Estimates, from a fitted model

# ML-estimated static dielectric constant ε_s; ML-estimated shear modulus [GPa]; ML-estimated band gap [electronvolts]; ML-estimated room-temperature thermal conductivity [W/(m K)]; ML-estimated Debye characteristic temperature [K]
TeS2Br4O14: 6.5 9.7 3.22 1.74 195
BaMg(GeO3)2: 9.3 44.8 4.89 2.66 409
Na2CaRePO8: 8.9 28.0 3.28 1.59 376
KP4O10: 5.9 21.2 7.47 2.66 396
Li2Mo2S7: 9.3 11.9 1.88 2.41 241
Lu2CN1.9S0.1O2: 10.8 34.2 4.58 4.70 296
monoclinic ZnHfNb2O8 (P2/c): 23.9 65 4.15 2.20 438
GdDyV2O8: 11.4 48.2 3.60 6.6 398
CaINO2: 6.7 13.4 3.57 1.38 215
Mg0.22Zn0.78O: 7.6 45.6 3.72 17.5 454
Zn3(NO4)2: 7.6 20.2 4.27 1.81 328
CuTeMoO6: 14.5 28.1 2.62 1.78 310
KNb0.34O3Ta0.66: 491 101 3.31 6.9 492
orthorhombic YbSbO3 (Pnma): 18.1 45.5 2.95 2.98 329
As2CaFeO7: 9.4 38.0 2.90 2.70 409
Bi0.41Y0.59VO4: 22.5 43.1 2.68 2.39 381
TaTiGaO6: 35.8 101 3.48 3.92 573
RbLuH4: 8.7 16.8 4.04 2.72 248
Pr2NiSnBi4O12: 36.2 47.3 2.52 0.97 308
MgZrSb2O8: 14.6 96 4.15 11.9 574
HgSbF7: 6.8 14.3 4.29 1.29 197
Ba4LaBi3O10: 36.8 28.9 2.99 0.84 249
SrCd2N2: 21.8 57 1.02 6.8 351
Gd4Mg2Si2Se7O17: 9.8 36.3 4.33 1.97 339